| crystal | space group | functional | result |
|---|---|---|---|
| K3InF6 | P-1 | ML-r²SCAN | effective hole mass 22.7 mₑ |
| C7H6AgI2NS | No. 14 | ML-r2SCAN+rVV10 | effective hole mass 3.5 mₑ |
| Ba3CeRe2N8 | P-3m1 | ML-r²SCAN | effective hole mass 2.38 mₑ |
| CdZn3BiSb7 | No. 4 | ML-r2SCAN+rVV10 | effective hole mass 0.38 mₑ |
| Sr4Sb6O13 | No. 38 | an ML model of a calculation of effective masses (r2SCAN on HSE06's structure, without spin-orbit coupling) | direction-averaged hole mass 1.76 mₑ |
| Pd2Ga2O7 | No. 12 | ML-r²SCAN | effective hole mass 3.3 mₑ |
| MnCd3Sn4Br16 | No. 12 | ML-r2SCAN+U+rVV10 | effective hole mass 1.62 mₑ |
| Cu4HfTe4 | No. 215 | ML-r2SCAN+rVV10 | effective hole mass 0.70 mₑ |
| C9H13FN6O3 | No. 2 | ML-r2SCAN+rVV10, averaged at 300 K | direction-averaged hole mass 9.5 mₑ |
| Na26ScNb7O32 | P1 | ML-r²SCAN | effective hole mass 23.8 mₑ |
| Ag3GaSiO5 | No. 15 | ML-r²SCAN | effective hole mass 2.86 mₑ |
| Sr(NH3)2I2 | No. 12 | ML-r2SCAN+rVV10 | effective hole mass 1.54 mₑ |